WPO₄ in Cmcm, orthorhombic was studied in ML-HSE, where its high-frequency dielectric constant equals 3.60.
Within ML-r²SCAN, Cs3RbPtSe in Pmn21 is found to have a clamped-ion permittivity ε∞ computed with the r2SCAN functional of 4.46.
Ba3MoOSe4 in P21/m was studied in ML-r²SCAN, where its high-frequency dielectric constant equals 6.18.
SrHf₂O₅ in Cmce, orthorhombic was studied in ML-HSE, where its high-frequency dielectric constant equals 3.66.
Sm₃AcS₆ in R-3, rhombohedral was studied in ML-r²SCAN, where its clamped-ion permittivity ε∞ computed with the r2SCAN functional equals 5.23.
BaLaAuSe₃ in Cmcm, orthorhombic was studied in ML-r2SCAN and r2SCAN+rVV10, where its high-frequency dielectric constant equals 7.14.
CsCu(SO4)2 in P-1 was studied in ML-HSE, where its high-frequency dielectric constant equals 3.15.
Li2CoSiO4 in Fmm2 was studied in ML-HSE06, on the structure from r2SCAN+U, where its high-frequency dielectric constant equals 2.87.
InTeCS₂N₂ in P-1, triclinic was studied in ML-HSE, where its high-frequency dielectric constant equals 5.49.
Within ML-r²SCAN, Ag3As2Ga3P6 in I-43m is found to have a high-frequency dielectric constant of 14.6.
K₂MnO₂ in P-1, triclinic was studied in ML-r²SCAN, where its clamped-ion permittivity ε∞ computed with the r2SCAN functional equals 3.25.
Within ML-r2SCAN and r2SCAN+rVV10, ScTlSnF₆ in P3m1, trigonal is found to have a high-frequency dielectric constant of 2.96.
Within ML-r2SCAN and HSE06, Pb₂La₂Cu₂Ti₂O₁₁ in P4/mmm, tetragonal is found to have a high-frequency dielectric constant of 5.71.
Within ML-r²SCAN, Ca₂SrB₆O₁₂ in R-3c, rhombohedral is found to have a high-frequency dielectric constant of 2.59.
Within ML-HSE, LaAlWO₆ in P312, trigonal is found to have a high-frequency dielectric constant of 3.93.
Mg₃B₂N₄ in P4₂/n, tetragonal was studied in ML-r²SCAN, where its high-frequency dielectric constant equals 3.60.
Ce₃Hf₄TiO₁₆ in P-1, triclinic was studied in ML-HSE, where its high-frequency dielectric constant equals 5.04.
Within ML-r²SCAN, C₇H₁₀O₄S₂ in Cc, monoclinic is found to have a clamped-ion permittivity ε∞ computed with the r2SCAN functional of 2.75.
La₃P₅O₁₂ in I-43m, cubic was studied in ML-r²SCAN, where its high-frequency dielectric constant equals 3.41.
Within ML-r2SCANh, SrNbAsO₆ in P312, trigonal is found to have a high-frequency dielectric constant of 3.62.
Eu₂TeI₂ in R-3m, rhombohedral was studied in ML-HSE, where its high-frequency dielectric constant equals 4.69.
In3GaO6 in R-3 was studied in ML-r²SCAN, where its clamped-ion permittivity ε∞ computed with the r2SCAN functional equals 4.24.
Within ML-HSE, Sr4Ca4TeSe6O in P21/c is found to have a high-frequency dielectric constant of 4.82.
Within ML-r2SCAN and r2SCAN+rVV10, SrHfTe₃ in C2/m, monoclinic is found to have a high-frequency dielectric constant of 9.3.